Estimates for ideal, clean interfaces

Pm-3m ZrRh3(111) on Fm-3m HgF2(100) by ML-predicted r2SCAN+rVV10 (remark: this method failed a lab check: work of separation) -> separation work 3.1 J/m^2
cubic InAs(110)/cubic Mg2Sn(111) interface by ML-predicted r2SCAN+rVV10 -> separation work 0.8 J/m^2
hexagonal Be(10-10)/monoclinic YTaO4(001) interface by ML-predicted r2SCAN+rVV10 (remark: this method failed a lab check: work of separation) -> separation work 1.6 J/m^2
cubic SrMg(100)/cubic LaB6(111) interface by ML-predicted r2SCAN+rVV10 -> separation work 1.4 J/m^2
cubic Mo3Ge(111)/spinel ZnAl2S4(111) interface by ML-predicted r2SCAN+rVV10 (remark: this method failed a lab check: work of separation) -> separation work 2.6 J/m^2
orthorhombic BaZnOS(010)/monoclinic ZrSe3(001) interface by ML-predicted r2SCAN+rVV10 -> separation work 0.3 J/m^2
cubic AlP(100)/cubic LiCl(100) interface by ML-predicted r2SCAN+rVV10 -> separation work 0.5 J/m^2
tetragonal NbAs(001)/tetragonal Mo3B2(201) interface by ML-predicted r2SCAN+rVV10 -> separation work 4.7 J/m^2
hexagonal Zr5Si3(10-11)/hexagonal Sc5Ge3(10-11) interface by ML-predicted r2SCAN+rVV10 -> separation work 3 J/m^2
cubic Mg3NF3(100)/rock-salt MgO(100) interface by ML-predicted r2SCAN+rVV10 -> separation work 2.1 J/m^2
hexagonal MgB2(0001)/rhombohedral SrSn2As2(0001) interface by ML-predicted r2SCAN+rVV10 -> separation work 1.6 J/m^2
bcc Nb(111)/chalcopyrite MgGeP2(110) interface by ML-predicted r2SCAN+rVV10 (remark: this method failed a lab check: work of separation) -> separation work 3.6 J/m^2
rhombohedral Sr2NBr(10-11)/orthorhombic Mg2SiO4(100) interface by ML-predicted r2SCAN+rVV10 -> separation work 0.9 J/m^2
hexagonal Hf5Si3(10-10)/tetragonal Si3Ge(110) [diamond structure (100)] interface by ML-predicted r2SCAN+rVV10 (remark: this method failed a lab check: work of separation) -> separation work 3.3 J/m^2
cubic Ca3BiN(100)/cubic NaBr(110) interface by ML-predicted r2SCAN+rVV10 -> separation work 0.5 J/m^2
fcc Al(100)/tetragonal ScPO4(110) interface by ML-predicted r2SCAN+rVV10 (remark: this method failed a lab check: work of separation) -> separation work 0.5 J/m^2
tetragonal Nb3Si2(111)/bcc W(110) interface by ML-predicted r2SCAN+rVV10 -> separation work 4.7 J/m^2
monoclinic MoO2(10-1)/columbite MgNb2O6(100) interface by ML-predicted r2SCAN+rVV10 (remark: this method failed a lab check: work of separation) -> separation work 0.9 J/m^2
Pnma TiSi(210) on P63mc ZnO(10-10) by ML-predicted r2SCAN+rVV10 (remark: this method failed a lab check: work of separation) -> separation work 1.9 J/m^2
cubic YB12(111)/MAX-phase Ti2AlN(0001) interface by ML-predicted r2SCAN+rVV10 -> separation work 8.6 J/m^2
hexagonal Hf(0001)/orthorhombic InI(010) interface by ML-predicted r2SCAN+rVV10 (remark: this method failed a lab check: work of separation) -> separation work 1.6 J/m^2
hcp Tl(10-11)/hexagonal Pd2Si(10-10) interface by ML-predicted r2SCAN+rVV10 -> separation work 1.9 J/m^2
Ag(001) deposited on Ta2C(01−12) (anti-CdI2 type) by ML-predicted r2SCAN+rVV10 (remark: this method has passed no lab check, and failed one on pairs that react) -> ideal work of separation (W_sep) 2.6 J/m^2
cubic ScSb(100)/cubic PtP2(100) interface by ML-predicted r2SCAN+rVV10 (remark: this method failed a lab check: work of separation) -> separation work 1.6 J/m^2
rock-salt LiH(100)/orthorhombic Sb2Se3(101) interface by ML-predicted r2SCAN+rVV10 -> separation work 0.3 J/m^2
Ir(001) deposited on Ti-terminated Ti2SC(0001) (211 MAX type) by ML-predicted r2SCAN+rVV10 (remark: this method has passed no lab check, and failed one on pairs that react) -> ideal work of separation (W_sep) 6.7 J/m^2
hcp Tl(0001)/hexagonal YCu5(0001) interface by ML-predicted r2SCAN+rVV10 -> separation work 1.8 J/m^2
Pm-3m HoHg(111) on Pca21 PtGeSe(010) by ML-predicted r2SCAN+rVV10 (remark: this method failed a lab check: work of separation) -> separation work 2.5 J/m^2
fcc Cu(100)/tetragonal KInTe2(110) interface by ML-predicted r2SCAN+rVV10 (remark: this method failed a lab check: work of separation) -> separation work 1.4 J/m^2
fcc Pb(111)/TiSi2(021) (Cmcm) interface by ML-predicted r2SCAN+rVV10 -> separation work 1.4 J/m^2
orthorhombic Zr2Se(100)/B2 HoMg(110) interface by ML-predicted r2SCAN+rVV10 -> separation work 1.8 J/m^2
tetragonal MoSi2(001)/monoclinic TaON(100) interface by ML-predicted r2SCAN+rVV10 (remark: this method failed a lab check: work of separation) -> separation work 2 J/m^2